Estimated by a model fitted to DFT

Formula	Functional	Remark	Result
tetragonal zirconium silicon selenide (001)/cubic indium oxide (100) interface	surrogate r2SCAN+rVV10	this method failed a lab check: work of separation	work of separation (WoS) 0.99 J/m^2
tetragonal Ba2Nb5O9(001)/cubic scandium trialuminide (100) interface	surrogate r2SCAN+rVV10	-	work of separation (WoS) 1.85 J/m^2
tetragonal Ta3B2(100)/tetragonal zirconium trialuminide (001) interface	surrogate r2SCAN+rVV10	-	work of separation (WoS) 3.86 J/m^2
C2/m Lu2Si2O7(010) on Fm-3m ScN(100)	surrogate r2SCAN+rVV10	-	work of separation (WoS) 1.47 J/m^2
fcc platinum(111)/skutterudite iridium triarsenide (110) interface	surrogate r2SCAN+rVV10	this method failed a lab check: work of separation	work of separation (WoS) 2.87 J/m^2
rhombohedral bismuth ferrite (11-20)/cubic zinc aluminate (110) interface	surrogate r2SCAN+rVV10	-	work of separation (WoS) 3.18 J/m^2
Fm-3m NiSi2(111) on F-43m GaN(111)B	surrogate r2SCAN+rVV10	this method failed a lab check: work of separation	work of separation (WoS) 2.76 J/m^2
R-3m RbTmO2(10-11) on Fm-3m NaF(100)	surrogate r2SCAN+rVV10	-	work of separation (WoS) 0.26 J/m^2
Pm-3m CuAu3(111) on P-62m Pt2Ge(11-21)	surrogate r2SCAN+rVV10	-	work of separation (WoS) 2.48 J/m^2
tetragonal thorium oxyselenide (001)/cubic titanium nickel tin (100) interface	surrogate r2SCAN+rVV10	-	work of separation (WoS) 1.85 J/m^2
cubic Pd13Te3(100)/cubic indium arsenide (100) interface	surrogate r2SCAN+rVV10	this method failed a lab check: work of separation	work of separation (WoS) 2.63 J/m^2
rhombohedral bismuth(01-12)/tetragonal Nb3B2(110) interface	surrogate r2SCAN+rVV10	-	work of separation (WoS) 2.91 J/m^2
C40 tantalum digermanide (10-10)/cubic Nb3Pt(100) interface	surrogate r2SCAN+rVV10	-	work of separation (WoS) 4.44 J/m^2
CsCl-type NdHg(110)/ZrSi2-type hafnium digermanide (021) interface	surrogate r2SCAN+rVV10	-	work of separation (WoS) 2 J/m^2
indium monoselenide (0001) [P6_3/mmc]/rhombohedral RbLuSe2(11-20) interface	surrogate r2SCAN+rVV10	-	work of separation (WoS) 0.27 J/m^2
orthorhombic IrGe(001)/grossite calcium dialuminate (100) interface	surrogate r2SCAN+rVV10	this method failed a lab check: work of separation	work of separation (WoS) 0.9 J/m^2
tetragonal tin(110)/fcc thorium(111) interface	surrogate r2SCAN+rVV10	-	work of separation (WoS) 2.32 J/m^2
tetragonal tin(100)/hexagonal titanium diboride (10-12) interface	surrogate r2SCAN+rVV10	-	work of separation (WoS) 2.55 J/m^2
trigonal tin disulfide (0001)/hexagonal aluminum nitride (0001)A interface	surrogate r2SCAN+rVV10	-	work of separation (WoS) 1 J/m^2
tetragonal tin monoxide (001)/cubic cesium fluoride (100) interface	surrogate r2SCAN+rVV10	-	work of separation (WoS) 0.16 J/m^2
hexagonal niobium disilicide (10-10)/tetragonal tungsten disilicide (001) interface	surrogate r2SCAN+rVV10	-	work of separation (WoS) 3.4 J/m^2
tetragonal magnesium hydride (110)/tetragonal potassium tetrachloroplatinate (100) interface	surrogate r2SCAN+rVV10	-	work of separation (WoS) 0.13 J/m^2
α-Ti3AlC2(0001)/orthorhombic Rb2Se3(010) interface	surrogate r2SCAN+rVV10	this method failed a lab check: work of separation	work of separation (WoS) 2.02 J/m^2
Sr(001) on Ni2Si(100) (Co2Si structure)	surrogate r2SCAN+rVV10	this method has passed no lab check, and failed one on pairs that react	interfacial cleavage energy 2.11 J/m^2